Properties predicted by machine learning for real and hypothetical materials (not first-principles results)

ML-r2SCAN+rVV10 run on Pnma Ni3B(001) on R-3 Mo3Te4(10-11) (remark: this method failed a lab check) finished: work of interfacial separation = 1.88 J/m^2
ML-r2SCAN+rVV10 run on YGa2(10-11) on a WSe2(0001) substrate (remark: this method failed a lab check) finished: work of interfacial separation = 0.50 J/m^2